A fitted model's guesses for possibly hypothetical materials.

compound & space group & method & result \\
\hline
LaB$_5$O$_9$ & P2$_1$/c, #14 & ML-r²SCAN & bulk modulus 103 GPa \\
hexagonal AgCoO$_2$(10$\bar{1}$0) on orthorhombic Ca$_2$Si(100) & - & ML-r2SCAN+rVV10 with HSE06 band edges & valence offset (film less substrate) -1.8 eV \\